| formula | symmetry | system | functional | remark | transition level above valence band (+1/0) [eV] |
|---|---|---|---|---|---|
| In2SrP2 | P63/mmc | P-on-Sr antisite defect (P(Sr)) | ML-HSE | further charges may be stable | 0.25 |
| BiLaSbO6 | P-1 | Bi interstitial (Bi(i)) | ML-r2SCAN with HSE06 band edges | further charges may be stable | 1.87 |
| Sn2Sb2Te3S7 | P3m1 | Al replacing Sn (Al(Sn)) | ML-DD-RSH-CAM | further charges may be stable | 0.22 |
| PdBaTeO6 | P312 | F replacing O (F(O)) | ML-HSE | further charges may be stable | 1.64 |
| Ga2Ru | Fddd | Cr replacing Ga (Cr(Ga)) | ML-HSE | further charges may be stable | 0.01 |
| Au3KGeS4 | P212121 | Ge-on-K antisite defect (Ge(K)) | ML-r2SCAN with HSE06 band edges | further charges may be stable | 0.96 |
| Hg3ZnS4 | P-43m | S on Zn's site | ML-DD-RSH-CAM | further charges may be stable | 0.90 |
| V2O9Se2 | P21/c | interstitial H atom (H(i)) | ML-HSE | further charges may be stable | 2.04 |
| Nb3N5 | Cmcm | N interstitial (N(i)) | ML-r2SCAN with HSE06 band edges | further charges may be stable | 1.29 |
| SnNa8O6 | R-3 | Ni replacing Na (Ni(Na)) | ML-DD-RSH-CAM | further charges may be stable | 4.76 |
| Cs2UO9P2 | Pmmn | interstitial Li atom (Li(i)) | ML-r2SCAN with HSE06 band edges | further charges may be stable | 3.23 |
| chalcopyrite magnesium germanium diarsenide | - | Ge-on-As antisite defect (Ge(As)) | ML-r2SCAN with HSE06 band edges | further charges may be stable | 0.03 |